A fitted model's guesses for real and hypothetical materials.

We ran ML-r²SCAN on the GaSb(110)–LaSi interface and found that its interface energy is -0.47 J/m^2.
We ran ML-r²SCAN+U on BaPbCr$_2$O$_5$ (P1) and found that its shear modulus G is 42.9 GPa.
When Ti$_2$UO$_7$ (C2/m) is calculated with ML-r²SCAN+rVV10, the E$_{form}$ is -3.29 eV per atom.
When a dilute V solute in Re (P6$_3$/mmc) is calculated with ML-r²SCAN, the E$_{sol}$ relative to the pure solute element is -0.44 eV.
We ran ML-r²SCAN on spinel MgSc$_2$S$_4$ and found that its conduction-band effective mass is 0.58 m_0.
When amorphous Nb13Se77S10 is calculated with ML-r²SCAN (remark: a learned potential made the glass), the static dielectric constant is 10.4.
We ran ML-r²SCAN+rVV10 on Gd$_2$Ti$_2$CuAgMo$_2$ (Pm-3) and found that its estimated E$_{gap}$ is 0.00 eV.
When Eu2GeCl2 (P-3m1) is calculated with ML-r²SCAN+rVV10, the estimated E$_{gap}$ is 0.00 eV.